Estimates from a network trained on simulations:

ML-r2SCAN run on F in hcp Co at 400 K finished: ΔG_seg at grain boundaries = -1.2 eV
ML-r2SCAN run on Ta3Au–silicon (001) interface, with interfacial Ir finished: interface energy E_int = 0.3 J m-2
ML-r2SCAN+rVV10 run on P4/nmm ZrSiS(001) on R-3m KHoS2(10-11) (remark: this method failed a lab check) finished: work per unit area to separate the interface into two free surfaces = 0.3 J m-2
ML-r2SCAN run on Ba2PtSe (P4/mmm), (112) surface finished: ionization energy = 3.7 eV
ML-r2SCAN run on tetragonal Mo2ScAs2 (P4/mbm) finished: K0 = 166 GPa
ML-r2SCAN with HSE06 band edges run on orthorhombic GaNdBaO4 (P2_12_12_1), Ga vacancy (VGa) (remark: further charges may be stable; 4f levels left out) finished: (0/-) level relative to the valence band maximum = 1.7 eV
ML-HSE06 run on monoclinic Ba2CrP3Se (Cm) finished: estimated VBM–CBM gap = 0.2 eV
ML-r2SCAN run on ZrGa (P3m1), (01-12) surface finished: surface energy = 1.8 J m-2
ML-r2SCAN run on orthorhombic barium perchlorate (Fddd) finished: mh* = 9 m_0
an ML model of a dielectric-dependent hybrid with spin–orbit coupling run on Ca0.5Sr0.5HfO3/potassium niobate heterojunction, (001) orientation, at the in-plane lattice constant of La0.5Bi0.5Al0.5Sc0.5O3 (remark: this method failed a lab check) finished: CBO (KNbO3 − Sr0.5Ca0.5HfO3) = -3.2 eV
ML-r2SCAN+rVV10 with HSE06 band edges run on cubic SiAs4Se8 (F-43m), Ga substituting for As (GaAs), in the growth that favours it most (remark: further charges may be stable) finished: formation energy for EF in the middle of the band gap = 0.4 eV
ML-HSE06 with spin–orbit coupling run on Ga0.0625Al0.9375As/Al0.5In0.5P heterojunction, (001) orientation, at the in-plane lattice constant of GaAs (remark: this method failed a lab check) finished: VBO (Al0.9375Ga0.0625As − In0.5Al0.5P) = 0.3 eV
ML-r2SCAN+rVV10 run on triclinic GdTb2Na3Si6O18 (P1) finished: electron effective mass m* = 1.2 m_0
ML-r2SCAN+rVV10 with HSE06 band edges run on film of Pm-3m LaCd (110) on Pnma Sr3GeO (100) (remark: this method failed a lab check) finished: Ec − EF at the interface = 0.5 eV
ML-r2SCAN run on monoclinic Ba3Ge4MoO2F16 (C2/c) finished: εs = 11
ML-r2SCAN+rVV10 run on monoclinic Au2AgFrSe2 (C2/m) finished: estimated VBM–CBM gap = 1.8 eV
ML-r2SCAN+rVV10 with HSE06 band edges run on Rb3Li2Ca2Mg12As11 (C2), Cr on Mg's site, in the growth that favours it most (remark: further charges may be stable) finished: formation energy for EF in the middle of the band gap = 0.8 eV
ML-r2SCAN run on Sc2Al8Zn4Ag (Amm2) finished: K0 = 91 GPa
ML-r2SCAN run on Co3Cr/a-HfO2, with 4.5 interfacial O atoms per nm² (remark: a learned potential made the glass; this method failed a lab check) finished: eWF = 4.8 eV
ML-r2SCAN+U run on orthorhombic Sn2PO4F (Pna2_1), neutral Sn vacancy (VSn), Sn-rich finished: defect formation enthalpy ΔHf = 3.5 eV
ML-PBEsol run on cubic AlAg2Dy (Fm-3m), neutral Al vacancy (VAl), Al-rich finished: defect formation enthalpy ΔHf = 2.1 eV
ML-r2SCAN run on rhombohedral Ga10CaO16(10-14) (R3m) finished: surface energy = 1.3 J m-2
ML-r2SCAN run on monoclinic Ba2CdO6H6 (P2_1/c) finished: ion-clamped dielectric constant = 3.1
ML-r2SCAN+rVV10 run on trigonal ReKSiN4(0001) (P-3m1) finished: ionization energy = 4.2 eV
ML-r2SCAN+rVV10 run on a-Zr27.9B10.8O39.8N21.4 (remark: a learned potential made the glass) finished: formation energy per atom = -2.7 eV atom⁻¹
ML-r2SCAN run on orthorhombic Fe2MnB(001) (Pnma) finished: workfunction = 4.2 eV
ML-r2SCAN run on Mn3Tc/a-ZrO2 (remark: a learned potential made the glass) finished: rigid work of separation = 2.8 J m-2
an ML model of a learned potential run on amorphous Ga87Al13 oxynitride with 13% N finished: volumetric mass density = 4.2 g/cc
ML-HSE06 with spin–orbit coupling run on Hg0.25Mg0.75Se0.6875Te0.3125/indium phosphide heterojunction, (110) orientation, at the in-plane lattice constant of Ge (remark: this method failed a lab check) finished: CBO (InP − Hg0.25Mg0.75Se0.6875Te0.3125) = 0.1 eV
ML-r2SCAN run on NiPd/a-ZrO2, with 4.5 interfacial O atoms per nm² (remark: a learned potential made the glass; this method failed a lab check) finished: eWF = 5.3 eV
ML-r2SCAN run on solid solution of germanium in cobalt at a temperature of 600 K finished: ΔG_seg at grain boundaries = -0.3 eV
ML-HSE06 run on rhombohedral diarsenic trisulfide(11-20) (R3c), from the bulk band edges finished: ionization energy = 6.3 eV